Values estimated by a neural network for real and hypothetical materials (not simulated directly).

ZnGeO3 in P1, (232) slab by ML-r²SCAN => ionization energy 7.30 eV
Ba7Bi4O in C2/m, (11-1) surface by ML-r²SCAN+rVV10 => ionization energy 2.98 eV